ML estimates for possibly hypothetical materials (not calculations):

crystal & theory & remark & W_sep [J/m^2] \\
\hline
R-3m Sb(0001) on F-43m AgI(100) & ML-r²SCAN+rVV10 & this method failed a lab check & 0.30 \\